Formula; Space group; System; Theory; Remark; Result
thorium mononitride (ThN); P-6m2; -; ML-HSE06; -; estimated band gap 0.00 eV
Mn2AlCo3Se8; R-3m; at 300 K; ML-r2SCAN; -; isotopically pure lattice thermal conductivity 10.0 W/(m K)
InTmSr2O5; Cmc21; -; ML-r2SCAN; -; bulk modulus 102 GPa
LiH2At; Cmcm; temperature: 300; ML-r2SCAN; -; mean lattice thermal conductivity with one isotope of each element at 300 K by the Boltzmann equation in r2SCAN 1.40 W/(m K)
amorphous ZnO-In2O3-WO3 (22.8 mol% WO3 and 19.8 mol% In2O3, balance ZnO); -; -; ML-r2SCAN with HSE06's shift; "a learned potential made the glass; this method failed a lab check"; estimated Tauc gap 3.27 eV
amorphous ZnO-In2O3-Ga2O3-WO3 (17.1 mol% In2O3, 9.8 mol% WO3 and 4.9 mol% Ga2O3, balance ZnO); -; -; ML-r2SCAN+rVV10; a learned potential made the glass; density 6.23 g/cm³
MnSr4O5; I4/m; -; ML-r2SCAN+U and HSE06; -; static permittivity 35.2
SrZrO3/SrZr0.5Ti0.5O3 on YLuO3(001); -; -; an ML model of a dielectric-dependent hybrid + spin-orbit coupling; this method failed a lab check; electron barrier from the first layer into the second -1.05 eV